ML-r2SCAN+U gives Ca4MnTiO8 (space group P1) (at 300 K) an isotope-pure lattice thermal conductivity (LTC) of 3.8 W/(m K).

ML-r²SCAN predicts that La4CoGa (space group P-1) has a K_0 of 35.6 GPa.

ML-r2SCAN and r2SCAN+rVV10 predicts that Mo3Se2S4 (space group P-6m2) has a static ε_r of 11.8.

an ML model of a dielectric-dependent hybrid with spin–orbit coupling predicts that SrTiO3/BaHf0.25Ge0.75O3 on BaSn0.5Ge0.5O3(001) (remark: this method failed a lab check) has a conduction band offset of BaHf0.25Ge0.75O3 with respect to SrTiO3 of -0.14 eV.

ML-r²SCAN predicts that the LiNi6Si6 (20-21) surface (space group P6/mmm) has a workfunction of 4.54 eV.

ML-r²SCAN gives non-crystalline Zr72Nb28 (remark: a learned potential made the glass) an energy of formation of 0.16 eV/atom.

ML-HSE06 gives GdGe4Bi3O14 (space group C2/m) an electronic part of the relative permittivity (ε_el) of 4.10.

ML-r²SCAN gives the AgNi8 (301) surface (space group I4/mmm) an O adsorption energy (r2SCAN) of -0.11 eV.

ML-r2SCAN+rVV10 gives the CuPd(110)/Ta3N5(110) (pseudobrookite type) interface (remark: this method failed a lab check) an interfacial cleavage energy of 1.83 J/m^2.

an ML model of a learned potential gives amorphous Si52Al48 oxynitride with 37% N a mass density (ρ) of 2.80 g/cm³.

ML-r²SCAN gives AlN(10-10) covered by V3Sn an interfacial energy σ of 2.28 J/m^2.

ML-PBEsol predicts that SiTi2B2N2 (space group R-3m) has a room-temperature resistivity of 18.8 uOhm cm.

ML-r2SCAN+rVV10 predicts that Ba8Pb16Se3S21 (space group C2/m) has an estimated bandgap of 1.39 eV.

ML-r2SCAN+rVV10 gives Ag22Ga11Te67 glass (remark: a learned potential made the glass) an energy of formation of -0.04 eV/atom.

ML-r2SCAN+rVV10 gives a neutral missing Bi atom in MgZn2Bi4S9 (space group I-42m) (Bi-rich) an energy of formation of 2.74 eV.

ML-r2SCAN+rVV10 with HSE06 band edges predicts that Fm-3m Pt(111) on R-3m LaCuO2(01-12) (remark: this method failed a lab check) has an n-SBH of 2.27 eV.